Machine-learning estimates, not calculations

According to ML-estimated r2SCAN+rVV10, silver indium sulfide (101) (I-42d)/Sb2TeSe2(0001) (R3m) has a work of separation of 0.3 J/m².

At the ML-estimated r2SCAN+rVV10 level, molybdenum phosphide (10-11) (P-6m2)/dysprosium(0001) (P63/mmc) shows a work of separation of 3.7 J/m².

At the ML-estimated r2SCAN+rVV10 level, Ta2AlC(0001) (P63/mmc)/indium monosulfide (101) (Pnnm) (remark: this method failed a lab check: work of separation) shows a work of separation of 3 J/m².

At the ML-estimated r2SCAN+rVV10 level, PdCu3(111) (Pm-3m)/nickel carbide (01-12) (R-3c) shows a work of separation of 3.9 J/m².

According to ML-estimated r2SCAN+rVV10, Im-3m W(110) on Pbcn FeAl3Si2(100) has a work of separation of 3.9 J/m².

According to ML-estimated r2SCAN+rVV10, Cmcm TaB(010) on P63/mmc Be(0001) has a work of separation of 4.3 J/m².

According to ML-estimated r2SCAN+rVV10, pentaniobium trisilicide (110) (I4/mcm)/lead selenide (110) (Fm-3m) (remark: this method failed a lab check: work of separation) has a work of separation of 2.3 J/m².

At the ML-estimated r2SCAN+rVV10 level, titanium disilicide (010) (Cmcm)/potassium tetrachloropalladate(II) (001) (P4/mmm) (remark: this method failed a lab check: work of separation) shows a work of separation of 1.7 J/m².